ML-r2SCAN+rVV10 gives ThRb4Te4 in C2/m, No. 12 (absolute temperature 300 K) an upper cut-off frequency enclosing 50% of the integrated spectral thermal conductivity κ(ω) of 22.3 cm^-1. ML-r2SCAN gives MoBi8P3Se4 in R-3m, No. 166 an absorptive part of the interband relative permittivity at 5 eV of 5.62. ML-r2SCAN predicts that Pr2La4Ge8Se in P312, No. 149 has a R at λ = 633 nm of 49.6 %. ML-r2SCAN+rVV10 gives NbRh3(100) (Pm-3m) covered by Zr5Te4(110) (I4/m) a contact potential of -1.11 eV.